Machine-learning estimates, not calculations

With surrogate r2SCAN+rVV10, we obtain for the L12 NbIr$_{3}$(111)/tetragonal CuAl$_{2}$(211) interface a work of separation of 4.46 J/m².

Calculations on the cubic ZnSe$_{2}$(110)/trigonal TiS$_{2}$(0001) interface with surrogate r2SCAN+rVV10 yield a work of separation of 0.28 J/m².